Estimates, from a fitted model

Columns: ML-estimated refractive index; ML-estimated coefficient of thermal expansion [ppm/°C]
Cd(NF₃)₂Cl₂ 1.5, 32.5
PtBr 2.9, 24.3
Rb₆Fe₂Pt₃Br₂₂ 2.1, 34.2
Ba3Ce3AlAsO12 1.9, 9.5
Br12IK9Mn2 1.6, 35.1
Na2CuCl4(H2O)2 1.6, 23.2
MnNF 2.0, 16.8
Cu2Bi2SeO8 2.1, 10.4
TlHg₂I₅ 2.5, 28.3
Ba₄NaAuO₆ 2.1, 15.4
NaSmF₄ 1.5, 17.6
Hg₀.₇Be₀.₃N₂H₆Cl₂ 1.7, 27.7
Rb₃DyI₆ 1.8, 35.5
Yb4Zr3O12 2.0, 7.7
Na₂SrSiO₄ 1.6, 15.3
Ba₃In₂H₁₂Se₁₂ 2.2, 19.9
NaGaTiO4 1.8, 11.1
InCl₃ (No. 167) 1.8, 30.9
CdO₈Se₂Tl₂ (No. 166) 1.9, 22.8
Ta₀.₆₃BNb₀.₃₇O₄ 2.2, 3.9
Rb₂B₈O₁₃ 1.5, 21.0
Dy2W3H2Se2O17 2.0, 12.1
Rb2MoWO6 1.5, 9.6
GeC₂S₂N₂ 1.9, 19.3